Neural-network predictions

Within ML-HSE06, hexagonal potassium hexachlorohafnate [P-62m] is found to have an estimated Eg of 5.08 eV.

The (3-2-12) surface of Tb6BeI12 [R-3] (from the bulk band edges) was studied in ML-HSE06 (remark: 4f levels left out), where its ionization energy equals 4.17 eV.